According to ML-r2SCAN+rVV10, a stack of two FePtTe3 monolayers (remark: this method failed a lab check) has an interfacial work of separation of 0.44 J/m².

According to ML-r2SCAN+rVV10 with HSE06 band edges, Be (0001) bonded to LiTaO3 (11−20) has an n-type barrier height of 1.1 eV.

According to ML-DFT (r2SCAN), amorphous Te0.45Si0.33Se0.22 (remark: a learned potential made the glass) has a zero-frequency dielectric constant of 9.

According to ML-DFT (r2SCAN), Zr35Ti36FeCu36 in R-3m has a predicted band gap Eg of 0.0 eV.